Machine-learning estimates, not calculations

## gallium(III) phosphide, interstitial F diffusion, 1+ charge state
surrogate HSE06 results
migration barrier: 1.94 eV

## 3C-carborundum (F-43m, No. 216), V_C-mediated Sn_C diffusion, 1+ charge state
ML-predicted r2SCAN results
migration barrier: 7 eV

## bixbyite scandium(III) oxide (Ia-3, No. 206), interstitial vanadium diffusion, 2+ charge state
ML-r2SCAN results
migration barrier: 2.15 eV

## bixbyite yttrium(III) oxide (Ia-3, No. 206), interstitial Se diffusion, neutral charge state
surrogate r2SCAN results
migration barrier: 1.13 eV

## cuprite dicopper oxide (Pn-3m, No. 224), interstitial vanadium diffusion, 4+ charge state
ML-estimated r2SCAN results
migration barrier: 0.82 eV

## WC-type tantalum mononitride (P-6m2, No. 187), V_N-mediated Co_N diffusion
ML-r2SCAN results
migration barrier: 4.74 eV

## aluminium nitride, interstitial Ta diffusion, 5+ charge state
ML-estimated HSE06 results
migration barrier: 2.25 eV

## hexagonal lanthanum(III) oxide (P-3m1, No. 164), interstitial Pd diffusion, 1+ charge state
ML-predicted HSE06 results
migration barrier: 0.86 eV

## rock salt titanium monocarbide (Fm-3m, No. 225), V_Ti-mediated Ta_Ti diffusion
surrogate r2SCAN results
migration barrier: 5.49 eV

## β-gallia (C2/m, No. 12), interstitial B diffusion, 1+ charge state
estimated HSE06 results
migration barrier: 1.44 eV

## TiO2 (I41/amd), Ta migration by the interstitial mechanism, anatase, charge +3
ML-r2SCAN results
migration barrier: 1.77 eV

## bulk 2H-molybdenum(IV) sulfide (P6_3/mmc, No. 194), interstitial Ta diffusion, 1+ charge state
surrogate HSE06 results
migration barrier: 1.43 eV